Machine-learning estimates, not calculations

film of PrCd (110) on Na (100)
functional: ML-r²SCAN+rVV10
work of separation: 0.78 J/m²

Au(111) on AlPO4(10−12) (berlinite structure)
functional: ML-r²SCAN+rVV10
remark: this method failed a lab check: a work of adhesion's change between two substrates
work of separation: 0.33 J/m²

R-3m B6P(10-11) on I-42d CdSnAs2(110)
functional: ML-r²SCAN+rVV10
work of separation: 2.47 J/m²

film of KH (110) on GdScO$_{3}$ (001)
functional: ML-r²SCAN+rVV10
work of separation: 0.9 J/m²